Estimates for ideal, clean interfaces

Within estimated r2SCAN+rVV10, Pnma Cr3C2(001) on P42/mnm TaO2(110) is found to have a work of separation of 2.61 J/m². Within estimated r2SCAN+rVV10, Ni2In3(10-10) deposited on CuS(0001) is found to have a work of separation of 1.7 J/m². Within estimated r2SCAN+rVV10, the Ti(0001)–Sn-terminated Zr2SnC(0001) interface (remark: this method has passed no lab check, and failed one on pairs that react) is found to have a work of separation of 3.66 J/m². Within estimated r2SCAN+rVV10, Im-3m Cr(110) on I4/mcm SrS2(001) (remark: this method failed a lab check: work of separation) is found to have a work of separation of 2.85 J/m². Co2AlSi2(0001) deposited on TmAu(110) was studied in estimated r2SCAN+rVV10, where its work of separation equals 2.93 J/m². Within estimated r2SCAN+rVV10, P63/mmc Os(0001) on Pm-3m LuMg(111) is found to have a work of separation of 3.82 J/m². Within estimated r2SCAN+rVV10, Co2FeSi(110) deposited on InN(11-20) (remark: this method failed a lab check: work of separation) is found to have a work of separation of 2.63 J/m². WB2(0001) deposited on Nb3Au(110) was studied in estimated r2SCAN+rVV10, where its work of separation equals 5.07 J/m².